These calculated values have been blurred a little, so none is exact

approximate HSE06 run on monoclinic ZrO2, 1NN complex of N at a site normally held by O with La occupying one Zr site finished: association energy for La_Zr(-1) + N_O(-1) → La_Zr–N_O(-2) = -0.42 eV
approximate HSE06 run on α-Al2O3, Cl at a site normally held by O in the first coordination shell of the Ca-on-Al substitution finished: transition level above valence band (+1/0) = 1.07 eV